Values estimated by a neural network for materials that may not exist.

Pb<sub>3</sub>Lu/amorphous ZrO<sub>2</sub> interface; ML-DFT (r2SCAN) (remark: a learned potential made the glass; this method failed a lab check); effective work function: 3.66 eV
Ag<sub>3</sub>Ti/amorphous HfO<sub>2</sub> interface; ML-DFT (r2SCAN) (remark: a learned potential made the glass; this method failed a lab check); effective work function: 3.77 eV
Ru<sub>3</sub>Be/amorphous SiO<sub>2</sub> interface; ML-DFT (r2SCAN) (remark: a learned potential made the glass; this method failed a lab check); effective work function: 4.39 eV
crystalline MoPbC<sub>2</sub>/amorphous ZrO<sub>2</sub> interface; ML-DFT (r2SCAN) (remark: a learned potential made the glass; this method failed a lab check); effective work function: 4.19 eV
Zn<sub>3</sub>Sr/amorphous Al<sub>2</sub>O<sub>3</sub> interface; ML-DFT (r2SCAN) (remark: a learned potential made the glass; this method failed a lab check); effective work function: 3.32 eV
HfV on amorphous ZrO2 with 7 O/nm² between them; ML-DFT (r2SCAN) (remark: a learned potential made the glass; this method failed a lab check); effective work function: 3.58 eV
crystalline PtW on amorphous HfO2 with 4.5 O/nm² between them; ML-DFT (r2SCAN) (remark: a learned potential made the glass; this method failed a lab check); effective work function: 4.98 eV
crystalline Hf<sub>3</sub>WC<sub>4</sub>/amorphous HfSiO<sub>4</sub> interface, with 4.5 O/nm² at the interface; ML-DFT (r2SCAN) (remark: a learned potential made the glass; this method failed a lab check); effective work function: 4.03 eV
crystalline HfW/amorphous HfSiO<sub>4</sub> interface, with 4.5 O/nm² at the interface; ML-DFT (r2SCAN) (remark: a learned potential made the glass; this method failed a lab check); effective work function: 4.14 eV
crystalline IrPd/amorphous Al<sub>2</sub>O<sub>3</sub> interface; ML-DFT (r2SCAN) (remark: a learned potential made the glass; this method failed a lab check); effective work function: 5.32 eV
Ni<sub>3</sub>Bi/amorphous ZrO<sub>2</sub> interface; ML-DFT (r2SCAN) (remark: a learned potential made the glass; this method failed a lab check); effective work function: 4.24 eV
Pb<sub>3</sub>Co/amorphous HfO<sub>2</sub> interface; ML-DFT (r2SCAN) (remark: a learned potential made the glass; this method failed a lab check); effective work function: 4.17 eV
crystalline NbVC<sub>2</sub>/amorphous ZrO<sub>2</sub> interface; ML-DFT (r2SCAN) (remark: a learned potential made the glass; this method failed a lab check); effective work function: 4.17 eV
Au<sub>3</sub>La/amorphous Al<sub>2</sub>O<sub>3</sub> interface; ML-DFT (r2SCAN) (remark: a learned potential made the glass; this method failed a lab check); effective work function: 3.77 eV
crystalline Ta3MoC4 on amorphous HfSiO4; ML-DFT (r2SCAN) (remark: a learned potential made the glass; this method failed a lab check); effective work function: 4.41 eV
TlW/amorphous SiO<sub>2</sub> interface; ML-DFT (r2SCAN) (remark: a learned potential made the glass; this method failed a lab check); effective work function: 3.84 eV